Estimates, from a fitted model

# ML-estimated modulus of compression [gigapascals]
CuFe₂Se₃, 38
Zn₂Si, 77
Rb₃PtI₆Br, 12
Mg₀.₀₆Sr₀.₉₄, 13
LaP₁₂C₆, 28
GdMn7O12, 180
V₂N₃, 220
AsIn3Se3, 31